Machine-learning estimates, not calculations

| compound | method | work of separation [J m⁻²] |
|---|---|---|
| Na2Se(111) deposited on Si2N2O(100) | ML-predicted r2SCAN+rVV10 | 0.85 |